These calculated values have been blurred a little, so none is exact

With approximate HSE06, we obtain for the Zr_{Al}–Ca_{Al} complex in corundum (Al₂O₃) a (2-/-) defect level below the bottom of the conduction band of -0.01 eV.